- CsAg2Br2Cl (P21/m): ML-r2SCAN+rVV10 effective mass of electrons 0.4 m₀
- SrIn2Po4 (I422): ML-r2SCAN+rVV10 effective mass of electrons 0.18 m₀
- CuMgZnF6 (P42nm, tetragonal): ML-r²SCAN effective mass of electrons 17 m₀
- yttrium chloride (YCl3) (P4/nbm, tetragonal): ML-r2SCAN+rVV10 effective mass of electrons 1.1 m₀
- RbIO2Br2 (P-1, triclinic): ML-r²SCAN effective mass of electrons 1.0 m₀
- KGdCr2O8 (I-4m2, tetragonal): ML-r²SCAN effective mass of electrons 1.4 m₀
- Ba3Si6PtPb2O18 (Cmcm, orthorhombic): ML-r²SCAN effective mass of electrons 1.9 m₀
- Sr2AgO2Cl (R-3m, rhombohedral): ML-r²SCAN effective mass of electrons 0.8 m₀
- Fr6K2AlFe3Ag4F24 (P-1, triclinic): ML-r2SCAN+U effective mass of electrons 26 m₀
- PdHf7O16 (Cmmm, orthorhombic), carriers: electrons: ML-HSE06 with spin-orbit coupling where it matters effective mass of electrons 1.6 m₀
- strontium orthostannate (Sr2SnO4) (P42/ncm, tetragonal): ML-r2SCAN, without spin-orbit coupling, over all directions effective mass of electrons 0.4 m₀
- AgHg2O2(NO3) (Pnma, orthorhombic): ML-r2SCAN+rVV10 effective mass of electrons 0.6 m₀
- barium calcium tungstate (Ba2CaWO6) (Pmmn, orthorhombic): ML-r²SCAN effective mass of electrons 1.0 m₀
- PtCr2O8 (C2/m, monoclinic): ML-r2SCAN+rVV10 effective mass of electrons 1.3 m₀
- SrCaS2 (Pmc21, orthorhombic): ML-r2SCAN+rVV10 effective mass of electrons 0.5 m₀
- MgBe2H6 (P21, monoclinic): ML-r²SCAN effective mass of electrons 0.7 m₀
- C19H16CrO3Si (C2/m, monoclinic): ML-r2SCAN+rVV10 effective mass of electrons 10 m₀
- GaOF (P41212, tetragonal): ML-r²SCAN effective mass of electrons 0.4 m₀
- Y2ScIn3Se6 (C2/m, monoclinic): ML-r2SCAN+rVV10 effective mass of electrons 1.0 m₀
- RuMg3(PO4)4 (Pm, monoclinic): ML-r2SCAN+U effective mass of electrons 9 m₀
- Ru2W6Se9O4 (P21/c): ML-r2SCAN+U effective mass of electrons 1.5 m₀
- Li3La4Ce2Tl3S12 (C2/m, monoclinic): ML-r2SCAN+rVV10 effective mass of electrons 2.2 m₀
- Sm2SiO5 (Pnma, orthorhombic): ML-r²SCAN effective mass of electrons 0.9 m₀
- Cs12Tl3Sn4Br29 (Pca21, orthorhombic): ML-r2SCAN+rVV10 effective mass of electrons 1.0 m₀
- NiZnOS (Pca21, orthorhombic): ML-r²SCAN effective mass of electrons 3 m₀
- Sr2AgN (R3m, rhombohedral): ML-r²SCAN effective mass of electrons 0.25 m₀
- CaSO4 (P213): ML-r²SCAN effective mass of electrons 0.6 m₀
- Cs2Rb3Tl5Se25 (Cm, monoclinic): ML-r2SCAN+rVV10 effective mass of electrons 0.6 m₀
- CsScGeBr6 (P312): ML-r2SCAN+rVV10 effective mass of electrons 16 m₀
- PrNbF10 (P-1, triclinic): ML-r2SCAN+rVV10 effective mass of electrons 19 m₀
- C12H6KBr4O2S (P21/m): ML-r2SCAN+rVV10 effective mass of electrons 4 m₀
- YLu2Tl3Te6 (P4mm): ML-r2SCAN+rVV10 effective mass of electrons 0.5 m₀